ML-r2SCAN+rVV10 predicts that NaLi₂TlGe₂Bi₁₂Pb₂ [I4/mmm] has a bulk modulus B of 37.4 GPa.

ML-r2SCAN+rVV10 gives CuAu(101) on Al-ended AlB2(10−14) (aluminium diboride structure) (remark: this method failed a lab check) an interface separation energy of 2.48 J m⁻².

ML-r2SCAN meta-GGA predicts that RbCd₁₀P₇ [P1̄] (remark: without LO-TO splitting) has a maximum zone-center phonon frequency (no LO-TO splitting) of 308 cm^-1.

ML-r2SCAN meta-GGA predicts that the Sr₂Sc₂Al₁₅(101̄1) surface [R3̄m] has a vacuum work function of 3.65 eV.

ML-r2SCAN meta-GGA gives CdGaSN [Pca2₁] an electron effective mass m* of 0.164 mₑ.

ML-r2SCAN with HSE06 band edges gives V_Ta in Mg₂Ta₂O₇ [P2₁/c] (at the allowed chemical potentials that minimize its formation energy) (remark: further charges may be stable) a defect formation energy at mid-gap of 5.96 eV.

ML-r2SCAN+rVV10 with HSE06 band edges predicts that a hexagonal Re(0001) contact to trigonal La₂O₂Se(011̄1) (remark: this method failed a lab check) has a barrier height Φ_Bn of 1.12 eV.

ML-r2SCAN with hybrid band edges gives an amorphous B₀.₈P₀.₂O₁.₇ gate dielectric on Ga₂AsP (remark: a learned potential made the glass; this method failed a lab check) a conduction band discontinuity ΔE_c (positive if higher in B₀.₈P₀.₂O₁.₇) of 3.91 eV.

ML-r2SCAN+rVV10 gives Ce(111) on ZnTiO3(10−14) (ilmenite structure) (remark: this method failed a lab check) an interface separation energy of 2.32 J m⁻².

ML-HSE06 hybrid DFT predicts that the Cs₂ZrCl₆(3 3 1) surface [Fm3̄m] (from the bulk band edges) has an E_vac − E_VBM of 8.06 eV.

ML-r2SCAN with hybrid band edges predicts that an amorphous Hf₂La₂O₇ gate dielectric on MoS₂ monolayer (remark: a learned potential made the glass; this method failed a lab check) has a conduction band discontinuity ΔE_c (positive if higher in Hf₂La₂O₇) of 3.43 eV.

ML-DD-RSH-CAM predicts that Nb_Si in BeSiAsP [Cc] (remark: further charges may be stable) has an ε(-/0) − E_v of 1.27 eV.

ML-r2SCAN meta-GGA gives the Hf₄Rh₂O(1 0 0) surface [Fd3̄m] a specific surface energy of 2.15 J m⁻².

ML-PBEsol+U gives AgTeO₄ [P2₁/c] a high-frequency dielectric constant of 10.5.

ML-HSE06 hybrid DFT gives H3FeCr2O6 [I4132] a predicted band-gap energy of 3.40 eV.

ML-r2SCAN+rVV10 with HSE06 band edges gives a Cu(001) coating on quartz-type SiO₂(0001) a barrier height Φ_Bn of 2.31 eV.

ML-r2SCAN with HSE06 band edges predicts that Nd on Ag's site in AgMgHgSiSe4 [I-4] (in the growth that favours it most) (remark: further charges may be stable) has a defect formation energy at mid-gap of 1.70 eV.

ML-r2SCAN+rVV10 predicts that a Bi(0001) coating on Sr-terminated SrSnO₃(010) (remark: this method failed a lab check) has an interface separation energy of 0.37 J m⁻².

ML-HSE06 with spin–orbit coupling gives GaAs₀.₆₈₇₅P₀.₁₈₇₅Sb₀.₁₂₅/Ga₀.₂₅Al₀.₇₅P, strained to GaAs (001) (remark: this method failed a lab check) a valence band discontinuity ΔE_v (positive if higher in GaAs₀.₆₈₇₅P₀.₁₈₇₅Sb₀.₁₂₅) of 0.89 eV.

ML-r2SCAN meta-GGA predicts that the amorphous ZrO₂/crystalline Hf₃ScN₄ interface (remark: a learned potential made the glass) has a rigid work of separation of 2.92 J m⁻².

ML-r2SCAN meta-GGA predicts that BaSrLi₂N₂ [Pnma] has a high-frequency dielectric constant of 6.27.

ML-r2SCAN+rVV10 predicts that KMn4S8 [R-3m] has a predicted band-gap energy of 0.00 eV.

ML-HSE06 hybrid DFT gives Sr₂NiTiO₅ [P4/mmm] a predicted band-gap energy of 2.75 eV.

ML-r2SCAN+rVV10 predicts that monoclinic Al₂O₃(100)/cubic SnTe(100) (remark: this method failed a lab check) has a work of separation per unit area of 0.36 J m⁻².